Machine-learning estimates, not calculations

Ag(111) on SnO2-terminated BaSnO3(001) (cubic perovskite structure) was studied in estimated r2SCAN+rVV10 (remark: this method failed a lab check: a work of adhesion's change between two substrates), where its ideal work of separation (W_sep) equals 1.2 J/m2.
Mo(110) on TaN-terminated TaN(0001) (ε-TaN structure) was studied in estimated r2SCAN+rVV10 (remark: this method has passed no lab check, and failed one on pairs that react), where its ideal work of separation (W_sep) equals 3.81 J/m2.
ZnCl2(010) on Na3OCl(110) was studied in estimated r2SCAN+rVV10, where its separation work equals 1.17 J/m2.
Within estimated r2SCAN+rVV10, NdPt2(111) on Cu(111) is found to have a separation work of 2.89 J/m2.
Within estimated r2SCAN+rVV10, Ir2P(111) on GaAs(111)B (remark: this method failed a lab check: work of separation) is found to have a separation work of 2.65 J/m2.
Within estimated r2SCAN+rVV10, ZrIr3(111) on Zr2Si(001) is found to have a separation work of 4.72 J/m2.
Nb3B2(100) on AuSn4(001) was studied in estimated r2SCAN+rVV10, where its separation work equals 2.52 J/m2.
Within estimated r2SCAN+rVV10, Nb3Si(100) on LiTl(100) is found to have a separation work of 2.04 J/m2.
Cmcm TaB(010) on I4/mmm Na2HgO2(110) was studied in estimated r2SCAN+rVV10 (remark: this method failed a lab check: work of separation), where its separation work equals 3.99 J/m2.
PdAs2(100) on Al(110) was studied in estimated r2SCAN+rVV10, where its separation work equals 1.7 J/m2.
P4/mmm CoPt(001) on F-43m TaRuSb(110) was studied in estimated r2SCAN+rVV10 (remark: this method failed a lab check: work of separation), where its separation work equals 3.86 J/m2.
P63/mmc Na3Sb(0001) on I-42d CaGeN2(101) was studied in estimated r2SCAN+rVV10, where its separation work equals 1.2 J/m2.